# Surrogate-model predictions for materials that may not exist (not simulated directly)

* glassy Ni<sub>38</sub>Zr<sub>33</sub>Ti<sub>29</sub>: ML-r2SCAN (remark: a learned potential made the glass; the modulus is about 15% above a fully relaxed glass's) Young's modulus 87 GPa
* CsRb2As in Fm-3m, Rb vacancy: an ML model of the study of a defect (r2SCAN, against HSE06's band edges, with one trapped carrier's self-interaction removed) (remark: further charges may be stable) defect formation energy at mid-gap under the most favorable growth conditions -0.03 eV
* CaAcAsH<sub>2</sub>(131) surface in Cmcm: ML-r2SCAN+rVV10 γ<sub>surf</sub> 0.89 J/m2
* Li2MnO3 in C2/m, Li and Mn on each other's sites, charge: 0: ML-r2SCAN formation energy of a pair of neighbouring anti-site defects 2.11 eV